Neural-network predictions for real and hypothetical materials (not calculations).

[ML-r2SCAN meta-GGA] (110)-oriented half-Heusler GdNiBi surface: E_vac − E_VBM = 3.62 eV
[ML-r2SCAN meta-GGA] CsTaO3 (space group R-3c), (01-18) surface: E_vac − E_VBM = 5.17 eV